Wherever a method is named below, the value is a machine-learned estimate of what it would give, not a calculation or measurement. Some random noise has been added.

The work of separation (relaxed separated slabs minus the joined interface, per unit area, with the impurity on its preferred side) obtained with estimated r2SCAN for an interface holding 0.57 ML of S between Ag(111) and NiSi2(111) (fluorite structure) (remark: not checked against measurements) is 0.58 J/m2.
The defect-defect binding energy obtained with estimated HSE06 for the O-on-F substitution and the Be-on-Ca substitution side by side in CaF2 (Fm-3m) (remark: all defects neutral) is 0.2 eV.
At the estimated r2SCAN level, the relaxed adhesion energy (work per area to split the interface, minimized over which surface keeps the impurity) for Ni(001)/In2O3(110) (bixbyite structure) with 0.08 ML of O between film and substrate (remark: not checked against measurements) is 1.3 J/m².
If you need the relaxed separation work (lower of the values for leaving the impurity on the film or on the substrate) for W(110) deposited over C at 1 monolayer coverage on B-type pentoxide-type Nb2O5(111) (remark: not checked against measurements), estimated r2SCAN gives 0.10 J/m².
Modelling the Ag interstitial immediately neighbouring one P atom in place of a host Ge atom in germanium with estimated HSE06, one finds that the pair binding energy (neutral charge states, negative if unbound) is 0.22 eV.
The estimated HSE06 number for the interstitial trapping energy (energy before capture minus energy after, neutral charge states throughout) of a vacant site bordered by two Sn in substitutional positions in Si (Fd-3m) after capturing a single Co interstitial is 2.60 eV.
The table lists the estimated r2SCAN energy of segregation (dopant at the optimal interface site minus dopant in the semiconductor) for S at a site normally held by Ge at the interface that Ge(001) forms with amorphous Al0.8Y0.2O1.5 (remark: an idealized interface; a learned potential made the glass) as about -1.4 eV.
We consider a pair of adjacent defects in zinc-blende ZnSe comprising the Hf_i defect and Co at an interstitial site, for which the estimated HSE06 association energy (energy released on pairing, with all species neutral) is 2.01 eV.
Estimated HSE06 puts the pair stabilization energy (energy saved by combining two neutral defects into a neutral complex) for Li at a site normally held by Si with substitutional Au on the Si site as its nearest neighbour in Si at 1.6 eV.
Entry for one Ni atom in an interstitial position and the Pt_Ti substitutional defect on neighbouring sites in SrTiO3: estimated HSE06 neutral-pair binding energy (positive when the pair is more stable than its separate neutral parts) = 2.2 eV.
Method: estimated HSE06; property: neutral-pair binding energy (positive when the pair is more stable than its separate neutral parts); structure: substitutional H on the As site and Ti at a site normally held by Al on neighbouring sites in AlAs; value: 1.76 eV.
We consider a complex of one S atom in place of a host O atom and one Fe atom in an interstitial position at nearest-neighbour separation in rock-salt MgO (remark: all defects neutral), for which the estimated HSE06 binding energy is about 1.3 eV.
The neutral-pair binding energy (positive when the pair is more stable than its separate neutral parts) for the 1NN complex of interstitial Pd with the Ni-on-Ge substitution in SiGe (F-43m), according to estimated HSE06, is 1.61 eV.
Property: best-site segregation energy (interface minus semiconductor interior); system: one Zr atom in an interstitial position in the interfacial region of WSi2/Ge(110) (remark: an idealized interface); estimated r2SCAN value: -3.2 eV.
The value we adopt for the estimated r2SCAN solute segregation energy (energy with the dopant at its preferred interface site less that with it in the semiconductor) of the Zn_Ge substitutional defect at the interface between CoSi (FeSi type) and Ge(111) (remark: an idealized interface) is -0.96 eV.
